Surrogate-model predictions for known or invented materials (not first-principles results):

Calculations on a-(Ta2O5)0.493(HfO2)0.507 with ML-r²SCAN+rVV10 (remark: a learned potential made the glass) yield a material density of 8.16 g/cm³.